Estimates from a network trained on simulations for real and hypothetical materials

Ag (110) grown on ScPO4 (110) was studied in ML-r²SCAN+rVV10 (remark: this method failed a lab check), where its work per unit area to separate the interface into two free surfaces equals 0.51 J/m².
Within ML-r²SCAN+rVV10, P4/nmm PrOBr(001) on Pm-3m CsPbBr3(110) (remark: this method failed a lab check) is found to have a work per unit area to separate the interface into two free surfaces of 0.23 J/m².
Within ML-r²SCAN+rVV10, WSi2 (001) grown on BeSe (100) (remark: this method failed a lab check) is found to have a work per unit area to separate the interface into two free surfaces of 1.25 J/m².
Within ML-r²SCAN+rVV10, Fm-3m ThN(100) on Pm-3m KMgF3(100) (remark: this method failed a lab check) is found to have a work per unit area to separate the interface into two free surfaces of 0.84 J/m².
Within ML-r²SCAN+rVV10, Fm-3m Ag(111) on F-43m BeS(100) (remark: this method failed a lab check) is found to have a work per unit area to separate the interface into two free surfaces of 0.82 J/m².
CaO (100) grown on Si (100), lattice match 3 was studied in ML-r²SCAN+rVV10 (remark: this method failed a lab check), where its work per unit area to separate the interface into two free surfaces equals 1.03 J/m².
Within ML-r²SCAN+rVV10, P42/mnm TaO2(100) on P-6m2 InSe(0001) (remark: this method failed a lab check) is found to have a work per unit area to separate the interface into two free surfaces of 0.20 J/m².
Within ML-r²SCAN+rVV10, hexagonal NbN (10-11) grown on ThNiSn (110) (remark: this method failed a lab check) is found to have a work per unit area to separate the interface into two free surfaces of 3.15 J/m².
LuIr2 (110) grown on In2Si2O7 (010) was studied in ML-r²SCAN+rVV10 (remark: this method failed a lab check), where its work per unit area to separate the interface into two free surfaces equals 2.91 J/m².
Within ML-r²SCAN+rVV10, Al (100) grown on Zn3Mo2O9 (001) (remark: this method failed a lab check) is found to have a work per unit area to separate the interface into two free surfaces of 1.21 J/m².
Sn (101) grown on SbI3 (10-11) was studied in ML-r²SCAN+rVV10 (remark: this method failed a lab check), where its work per unit area to separate the interface into two free surfaces equals 0.40 J/m².
Within ML-r²SCAN+rVV10, I41/a CaWO4(001) on P-3m1 MgBr2(0001) (remark: this method failed a lab check) is found to have a work per unit area to separate the interface into two free surfaces of 0.24 J/m².
Within ML-r²SCAN+rVV10, Pm-3m Ca3PN(100) on Fddd ZrSi2(010) (remark: this method failed a lab check) is found to have a work per unit area to separate the interface into two free surfaces of 1.95 J/m².
Within ML-r²SCAN+rVV10, Pm-3n Nb3Ge(110) on R3c BiFeO3(11-20) (remark: this method failed a lab check) is found to have a work per unit area to separate the interface into two free surfaces of 4.18 J/m².
hexagonal Co (0001) grown on InS (100) was studied in ML-r²SCAN+rVV10 (remark: this method failed a lab check), where its work per unit area to separate the interface into two free surfaces equals 1.58 J/m².
P21 HfZrO4(001) [ferroelectric hafnia (100)] on Pm-3m TiTc(100), fit 4 was studied in ML-r²SCAN+rVV10 (remark: this method failed a lab check), where its work per unit area to separate the interface into two free surfaces equals 2.91 J/m².